Surrogate-model predictions

monoclinic hafnia (P21/c), Cu_i-K_i pair by estimated HSE06 => binding energy (positive if they attract) (Cu_i(+1) + K_i(+1) → Cu_i–K_i(+2)) -0.02 eV
zinc-blende CdTe (F-43m), Ge on Cd's site next to Zr on Cd's site by ML-estimated HSE06 => binding energy (positive if they attract) (Ge_Cd(0) + Zr_Cd(+2) → Ge_Cd–Zr_Cd(+2)) 0.27 eV
θ-Al2O3 (C2/m), Ga on Al's site next to S on O's site by estimated HSE06 => binding energy (positive if they attract) (Ga_Al(0) + S_O(+2) → Ga_Al–S_O(+2)) 0.11 eV
cuprite (copper(I) oxide), Na_Cu-F_i pair by surrogate HSE06 => binding energy (positive if they attract) (Na_Cu(0) + F_i(-1) → Na_Cu–F_i(-1)) 0.59 eV
wurtzite beryllia (P63mc), Mg_Be-O_Be pair by surrogate HSE06 => binding energy (positive if they attract) (Mg_Be(0) + O_Be(+2) → Mg_Be–O_Be(+2)) 0.71 eV
boron nitride (BN) (F-43m), Ag_B-Sn_B pair by ML-predicted HSE06 (remark: shallow levels aren't counted) => transition level above valence band (+1/0) 1.06 eV
rutile germania, Cl_O-Ga_Ge pair by ML-predicted HSE06 => binding energy (positive if they attract) (Fermi level at the conduction band's bottom) 0.7 eV
diamond cubic silicon (Fd-3m), substitutional Sn dopant neighboring vanadium in an interstitial position by ML-HSE06 => binding energy (positive if they attract) (Sn_Si(0) + vanadium_i(0) → Sn_Si–vanadium_i(0)) 0.12 eV
wurtzite AlN (P63mc), La on Al's site next to Ti on Al's site by ML-estimated HSE06 (remark: shallow levels aren't counted) => transition level above valence band (+1/0) 3.62 eV
α-quartz silicon dioxide (P3221), interstitial Pd (Pd_i) diffusion, q=+2 by surrogate r²SCAN => migration barrier 0.46 eV
HfZrO4 (Pc), Sr on Hf's site next to W on Zr's site, an ordered alloy by ML-HSE06 => binding energy (positive if they attract) (Fermi level at mid-gap) 0.99 eV
3C-SiC (F-43m), Sc on Si's site next to interstitial Cl by surrogate HSE06 => binding energy (positive if they attract) (Sc_Si(-1) + Cl_i(+1) → Sc_Si–Cl_i(0)) 1.22 eV